Estimates, from a fitted model

# ML-estimated optical refractive index; ML-estimated static dielectric constant
Au2 Nd4 Se9 (Pbcn) = 3.38, 20
Cs2 F7 Sc1 Zn1 = 1.50, 8
Ba5Ag12H12Cl6O14 = 1.88, 11
Br4 Hg1 Rb2 = 1.72, 7.6
Al2InSb3 = 3.53, 13
Pb0.2364Ba0.3546Cd0.277Sr0.132F2 = 1.59, 14